Machine-learning estimates, not calculations

## theta-Al2O3, Li–Ag defect pair (Li_Al–Ag_Al)
ML-predicted HSE06 results
binding energy Eb ((Ag_Al–Li_Al)^{×} from Ag_Al^{×} + Li_Al^{×}, energy cost of separating the pair): 1 eV

## monoclinic HfO2 [#14], La–Ag defect pair (La_Hf–Ag_Hf)
ML-estimated HSE06 results
binding energy Eb ((Ag_Hf–La_Hf)′′′ from Ag_Hf′′ + La_Hf′, energy cost of separating the pair): 0.09 eV

## Ge, Zr–Ga defect pair (Zr_Ge–Ga_Ge)
surrogate HSE06 results
binding energy Eb (neutral pair from neutral constituents, energy cost of separating the pair): -0.03 eV

## GeO2 [P42/mnm], Sb migration by the interstitial mechanism, rutile, charge +3
ML-predicted HSE06 results
migration barrier: 1.7 eV

## aluminum arsenide (AlAs), interstitial Co diffusion, +1 charge state
estimated HSE06 results
migration barrier: 0.63 eV

## monoclinic ZrO2, vacancy–Si defect pair (V_Zr–Si_O)
surrogate HSE06 results
remark: shallow levels aren't counted
trap level Et − Ev (-/0): 3.53 eV

## rhombohedral LiTaO3, interstitial Au diffusion, +1 charge state
estimated r²SCAN results
migration barrier: 0.88 eV

## fluorite-type CoSi2, vacancy-mediated Cr diffusion on the Si sublattice
estimated r²SCAN results
migration barrier: 1.8 eV

## zinc selenide (ZnSe), interstitial Si diffusion, +1 charge state
ML-predicted HSE06 results
migration barrier: 0.94 eV

## aluminum nitride (AlN), Zr–W defect pair (Zr_Al–W_Al)
surrogate HSE06 results
remark: shallow levels aren't counted
trap level Et − Ev (2+/3+): 1.84 eV

## c-In2O3, O–Mg defect pair (O_i–Mg_In)
ML-estimated HSE06 results
binding energy Eb (Fermi energy at mid-gap, energy cost of separating the pair): 0.86 eV

## anatase TiO2 [I41/amd], Al on Ti's site next to La on Ti's site
estimated HSE06 results
binding energy Eb ((Al_Ti–La_Ti)′′ from Al_Ti′ + La_Ti′, energy cost of separating the pair): 0.07 eV

## zincblende ZnS, vacancy–Si defect pair (V_S–Si_Zn)
ML-HSE06 results
remark: shallow levels aren't counted
trap level Et − Ev (2+/4+): 0.6 eV

## 4H-SiC, interstitial W diffusion, +2 charge state
surrogate HSE06 results
migration barrier: 2.5 eV

## β-Ga2O3 [#12], Be–Sc defect pair (Be_i–Sc_Ga)
ML-HSE06 results
binding energy Eb ((Sc_Ga–Be_i)^{••} from Sc_Ga^{×} + Be_i^{••}, energy cost of separating the pair): 0.07 eV

## indium gallium zinc oxide (InGaZnO4) [#10], Sc–S defect pair (Sc_Zn–S_O), alloy with ordered site occupancy
ML-predicted HSE06 results
remark: shallow levels aren't counted
trap level Et − Ev (3+/5+): 0.25 eV